Surrogate-model predictions

{"formula": "HfO2", "sg": "Pca21", "case": "vacancy-assisted Fe on Hf sites (with V_Hf) carrying total charge -5, polar orthorhombic", "xc": "estimated r2SCAN", "activation energy for migration [eV]": 2.4}
{"formula": "orthorhombic YF3", "case": "Pt_int(0)", "xc": "ML-estimated r2SCAN", "migration barrier [eV]": 1.18}
{"formula": "LaAlO3", "sg": "R-3c", "case": "+3 state of interstitial Br, rhombohedral", "xc": "surrogate r2SCAN", "rate-limiting migration barrier [eV]": 1.94}
{"formula": "AlAs", "sg": "F-43m", "case": "vacancy-assisted Ga on Al sites (with V_Al) in the -3 charge state, zinc-blende", "xc": "estimated r2SCAN", "migration barrier [eV]": 1.95}
{"formula": "Al2O3", "case": "mobile interstitial Mn carrying total charge +4, θ-phase", "xc": "ML-HSE06", "energy barrier for diffusion (excluding formation) [eV]": 1.62}
{"formula": "SnO2", "sg": "P42/mnm", "case": "S_O–V_O complex carrying total charge 0, rutile", "xc": "estimated r2SCAN", "rate-limiting migration barrier [eV]": 2.94}
{"formula": "Si3N4", "sg": "P63/m", "case": "Sb interstitial in charge state 0, β-phase", "xc": "surrogate r2SCAN", "migration energy [eV]": 0.23}
{"formula": "ZrO2", "sg": "P21/c", "case": "C_O–V_O pair in the -2 charge state, monoclinic", "xc": "ML-predicted r2SCAN", "migration barrier [eV]": 2.83}
{"formula": "ZrSiO4", "sg": "I41/amd", "case": "interstitial calcium diffusion, zircon-type, charge +2", "xc": "ML-HSE06", "migration barrier [eV]": 0.22}
{"formula": "MgO", "sg": "Fm-3m", "case": "interstitial Na [+1], rock-salt", "xc": "ML-predicted r2SCAN", "migration enthalpy [eV]": 1.06}
{"formula": "SiC", "case": "-2 state of vacancy-mediated Ta_Si (V_Si partner), 4H", "xc": "ML-r2SCAN", "diffusion barrier [eV]": 3.39}
{"formula": "GaN", "sg": "P63mc", "case": "interstitial Mn atoms in charge state +4, wurtzite", "xc": "ML-HSE06", "migration barrier [eV]": 2}
{"formula": "bulk 2H-WSe2", "case": "-2 state of interstitial S", "xc": "surrogate r2SCAN", "energy barrier for diffusion (excluding formation) [eV]": 1.44}
{"formula": "Ge", "sg": "Fd-3m", "case": "Cl interstitial [-1], diamond-cubic", "xc": "estimated r2SCAN", "migration energy [eV]": 1.16}
{"formula": "wurtzite AlN", "case": "Se(N) diffusing via V(N) [0]", "xc": "ML-r2SCAN", "hopping barrier for long-range diffusion [eV]": 5.15}
{"formula": "In2O3", "sg": "Ia-3", "case": "C in interstitial configuration in charge state +4, bixbyite", "xc": "ML-estimated r2SCAN", "long-range migration barrier [eV]": 1.69}
{"formula": "garnet Y3Al5O12", "case": "diffusing Fe interstitials in the 0 charge state", "xc": "ML-r2SCAN", "kinetic barrier to long-range diffusion [eV]": 0.59}
{"formula": "wurtzite BeO", "case": "Cr in interstitial configuration, q = 0", "xc": "ML-estimated r2SCAN", "activation energy for migration [eV]": 1.21}
{"formula": "GaAs", "sg": "F-43m", "case": "W migration by the interstitial mechanism, zinc-blende, charge 0", "xc": "surrogate HSE06", "diffusion barrier [eV]": 1.31}
{"formula": "rutile GeO2", "case": "+1 state of W_int", "xc": "ML-estimated HSE06", "kinetic barrier to long-range diffusion [eV]": 1.88}
{"formula": "Cu2O", "sg": "Pn-3m", "case": "migration of interstitial P, cuprite, charge +5", "xc": "ML-estimated HSE06", "kinetic barrier to long-range diffusion [eV]": 1.67}
{"formula": "SnO", "sg": "P4/nmm", "case": "interstitially diffusing Hf in charge state +3, tetragonal", "xc": "surrogate r2SCAN", "migration barrier [eV]": 1.15}
{"formula": "rock-salt TaC", "case": "Cl substituting C and migrating via a C vacancy", "xc": "ML-predicted r2SCAN", "kinetic barrier to long-range diffusion [eV]": 3.29}
{"formula": "SiGe", "sg": "F-43m", "case": "Ag migration by the interstitial mechanism, ordered zinc-blende, charge 0", "xc": "ML-r2SCAN", "long-range migration barrier [eV]": 0.46}
{"formula": "GaSb", "case": "mobile interstitial Ru carrying total charge +2, zinc-blende", "xc": "ML-predicted r2SCAN", "migration barrier [eV]": 0.93}
{"formula": "ZnS", "sg": "F-43m", "case": "-3 state of vacancy-assisted Li on Zn sites (with V_Zn), zinc-blende", "xc": "estimated HSE06", "migration barrier [eV]": 1.23}
{"formula": "Au", "case": "Zr on Au moving with a neighbouring V_Au, fcc", "xc": "ML-r2SCAN", "long-range migration barrier [eV]": 1.21}
{"formula": "β-Ga2O3", "case": "Cd_Ga bound to a nearest-neighbour Ga vacancy carrying total charge -4", "xc": "ML-predicted r2SCAN", "migration enthalpy [eV]": 1.99}
{"formula": "CaF2", "case": "S interstitial in charge state +2, fluorite-type", "xc": "ML-estimated r2SCAN", "rate-limiting migration barrier [eV]": 1.43}
{"formula": "InP", "sg": "F-43m", "case": "0 state of the interstitial Se atom, zinc-blende", "xc": "ML-r2SCAN", "migration barrier [eV]": 0.99}
{"formula": "CoSi2", "sg": "Fm-3m", "case": "Sn_Si–V_Si pair, fluorite-type", "xc": "estimated r2SCAN", "long-range migration barrier [eV]": 2.08}
{"formula": "LiTaO3", "sg": "R3c", "case": "Fe migration by the interstitial mechanism, rhombohedral, charge +1", "xc": "surrogate r2SCAN", "rate-limiting migration barrier [eV]": 1.16}